Estimates for ideal, clean interfaces

| Crystal | Method | Remark | Work of interfacial separation [J m-2] |
|---|---|---|---|
| CuAl(001) (C2/m)/Sr2Nb2O7(010) (Cmc21) interface | ML-r2SCAN+rVV10 | this method failed a lab check: work of separation | 1.4 |
| Pd3Sn(111) (Pm-3m)/NiSi2(111) (Fm-3m) interface | ML-r2SCAN+rVV10 | - | 2.7 |
| AgCuS(100) (Cmcm)/PbI2(0001) (P63mc) interface | ML-r2SCAN+rVV10 | - | 0.2 |
| P4/nmm ZrS(001) on P4/mmm FePt(101) | ML-r2SCAN+rVV10 | - | 1.5 |